SrMg2Sb2(10-11) with a NaMgF3(010) overlayer
functional: ML-r2SCAN+rVV10
remark: this method failed a lab check
work of separation per unit area: 0.8 J m-2

SrSb2O6(10-11) with a ScAs(100) overlayer
functional: ML-r2SCAN+rVV10
remark: this method failed a lab check
work of separation per unit area: 1.2 J m-2

GeSb2Te4(0001) with a CuInTe2(110) overlayer
functional: ML-r2SCAN+rVV10
remark: this method failed a lab check
work of separation per unit area: 0.3 J m-2

monoclinic In2S3(100) with a MgH2(110) overlayer
functional: ML-r2SCAN+rVV10
remark: this method failed a lab check
work of separation per unit area: 0.6 J m-2

Pd3Sn(111) with an AlN(10-10) overlayer, lattice match 2
functional: ML-r2SCAN+rVV10
remark: this method failed a lab check
work of separation per unit area: 2.2 J m-2

Tm2O2S(0001) with an Au(111) overlayer
functional: ML-r2SCAN+rVV10
remark: this method failed a lab check
work of separation per unit area: 0.8 J m-2

CoCr2O4(100) with a FeRh(100) overlayer
functional: ML-r2SCAN+rVV10
remark: this method failed a lab check
work of separation per unit area: 2.7 J m-2

FeAs2(101) with a BaNbO3(110) overlayer
functional: ML-r2SCAN+rVV10
remark: this method failed a lab check
work of separation per unit area: 1.6 J m-2

Ni2Si(100) with a PdCu3(110) overlayer
functional: ML-r2SCAN+rVV10
remark: this method failed a lab check
work of separation per unit area: 3.8 J m-2

CaO2(001) with a Ge2Sb2Te5(0001) overlayer
functional: ML-r2SCAN+rVV10
remark: this method failed a lab check
work of separation per unit area: 0.3 J m-2

hexagonal MoS2(0001) with a TaN(11-20) (P-62m) overlayer
functional: ML-r2SCAN+rVV10
remark: this method failed a lab check
work of separation per unit area: 0.4 J m-2

NaCl-type GdN(100) with an AlInAs2(100) [zincblende (110)] overlayer
functional: ML-r2SCAN+rVV10
remark: this method failed a lab check
work of separation per unit area: 0.9 J m-2